{"formula": "CaIn2O4", "sg": "P4122", "xc": "ML-r2SCAN meta-GGA", "hole mass [m_e]": 4.2}
{"formula": "Cd8Se7Te", "sg": "F-43m", "case": "Cd vacancy", "xc": "ML-HSE06 hybrid DFT", "remark": "further charges may be stable", "transition level above valence band (0/-1) [eV]": 0.63}
{"formula": "Mo31Cu", "sg": "P6322", "xc": "ML-r2SCAN meta-GGA", "shear modulus [GPa]": 117}
{"formula": "Ni8Sr", "sg": "I4/mmm", "xc": "ML-r2SCAN, from the Fermi surface", "mean plasma frequency [eV]": 4.28}
{"formula": "GaGeSbSe", "sg": "P3m1", "case": "neutral Ga vacancy defect, Ga-rich", "xc": "ML-r2SCAN meta-GGA", "formation energy [eV]": 1.91}
{"formula": "Ti2FePtSb2", "sg": "I-42d", "case": "N on Sb's site", "xc": "ML-r2SCAN with HSE06 band edges", "remark": "further charges may be stable", "transition level above valence band (0/-1) [eV]": 0.72}
{"formula": "La2NF2As4", "sg": "C2/m", "case": "(001) surface", "xc": "an ML model of the study of adsorption in HSE06+D4 (starting from r2SCAN's structures)", "adsorption energy of Cl by HSE06+D4 [eV]": -1.01}
{"formula": "BaSn4O9", "sg": "C2", "xc": "ML-r2SCAN meta-GGA", "electronic permittivity": 3.75}
{"formula": "RaGe", "sg": "P-62m", "xc": "ML-HSE06 hybrid DFT", "predicted band gap [eV]": 0.00}
{"formula": "In0.1875Al0.625Ga0.1875As0.25Sb0.75/AlSb interface, strained to AlAs0.1875Sb0.8125 (110)", "xc": "ML-HSE06 with spin–orbit coupling", "remark": "this method failed a lab check", "electron barrier from the first layer into the second [eV]": 0.05}
{"formula": "Ca2Nb2O7/GaN", "xc": "ML-r2SCAN with hybrid band edges", "remark": "a learned potential made the glass; this method failed a lab check", "electron barrier [eV]": 1.39}
{"formula": "CuZn2V2O8", "sg": "P21", "xc": "ML-r2SCAN and HSE06", "electronic permittivity": 4.02}
{"formula": "Si14H17NO5", "sg": "P21", "xc": "ML-r2SCAN+rVV10", "hole mass [m_e]": 3.9}
{"formula": "GeC2ClF7", "sg": "Cm", "xc": "ML-r2SCAN+rVV10", "mean electron effective mass [electron masses]": 1.95}
{"formula": "Ca2Mg11GaRh6", "sg": "P-3m1", "xc": "ML-r2SCAN meta-GGA", "resistivity at 300 K [μΩ cm]": 21.6}
{"formula": "InxGa1−xAs (x = 0.5625)/InxAl1−xAs (x = 0.0625) interface, strained to GaSb (001)", "xc": "ML-HSE06 with spin–orbit coupling", "remark": "this method failed a lab check", "hole barrier from the first layer into the second [eV]": 0.30}